At the ML-r²SCAN level, AlGa3Sb4 in P-43m, no. 215 shows a vibrational Helmholtz free energy at 600 K of -174 meV per atom.
At the ML-r²SCAN level, CrNbGe in Pnma, no. 62 shows a vibrational Helmholtz free energy at 600 K of -125 meV per atom.
According to ML-r2SCAN+rVV10, CaV2W4S12 in P-31m has a vibrational Helmholtz free energy at 600 K of -90 meV per atom.
At the ML-r²SCAN level, Re3Ta5 in P4/mmm, no. 123 shows a vibrational Helmholtz free energy at 600 K of -158 meV per atom.
At the ML-r2SCAN+rVV10 level, Sr3Se2Te in P-3m1, no. 164 shows a vibrational Helmholtz free energy at 600 K of -211 meV per atom.
According to ML-r²SCAN, Mg2Al2O5 in Fmmm has a vibrational Helmholtz free energy at 600 K of 5 meV per atom.
At the ML-r²SCAN level, Sn2Mg3Sr in R-3m, no. 166 shows a vibrational Helmholtz free energy at 600 K of -181 meV per atom.
At the ML-r2SCAN+U level, CrNaF4 in P21/c, no. 14 shows a vibrational Helmholtz free energy at 600 K of -77 meV per atom.